A fitted model's guesses for real and hypothetical materials:

With ML-r²SCAN, we obtain for B₂LaY₂(116) (I4/mmm) a surface energy γ of 1.01 J/m².

Calculations on a-Si₀.₈₁Y₀.₁₂Ti₀.₀₇O₁.₃₄N₀.₄ with ML-r²SCAN (remark: a learned potential made the glass) yield a predicted band gap including tail states of 2.48 eV.